# Properties predicted by machine learning for real and hypothetical materials

With ML-r2SCAN+rVV10, we obtain for Sr2Au2BiAs (space group P-6m2, #187) a ΔH_f of -0.9 eV atom⁻¹.
With ML-r²SCAN, we obtain for LaNiPdGaSn (space group P4/nmm, #129) a ΔH_f of -0.7 eV atom⁻¹.
With ML-r2SCAN+rVV10, we obtain for HgZn2In2I6 (space group P-1, #2) a ΔH_f of -0.5 eV atom⁻¹.
Calculations on LiSn2H3S3O3 (space group Cm) with ML-r2SCAN+rVV10 yield a ΔH_f of -1.1 eV atom⁻¹.
With ML-r2SCAN+rVV10, we obtain for In8AsP7 (space group Pm, #6) a ΔH_f of -0.4 eV atom⁻¹.
Calculations on C9H14Cl2OTi (space group P21, #4) with ML-r2SCAN+rVV10 yield a ΔH_f of -0.4 eV atom⁻¹.
Calculations on Ba4Nb6O13 (space group P4mm, #99) with ML-r²SCAN yield a ΔH_f of -2.9 eV atom⁻¹.
Calculations on NaLiMnCl2F2 (space group Imma, #74) with ML-r2SCAN+U+rVV10 yield a ΔH_f of -2.5 eV atom⁻¹.
Calculations on Mg3ZrO5 (space group Pmma, #51) with ML-r²SCAN yield a ΔH_f of -3.2 eV atom⁻¹.
Calculations on Ca3Sc3Si5Ni7 (space group Pm) with ML-r²SCAN yield a ΔH_f of -0.7 eV atom⁻¹.
With ML-r²SCAN, we obtain for Hf2Al6FeCo5Au2 (space group P-3m1, #164) a ΔH_f of -0.4 eV atom⁻¹.
With ML-PBEsol, we obtain for V2InOs3Au3 (space group P4/nmm, #129) a ΔH_f of -0.1 eV atom⁻¹.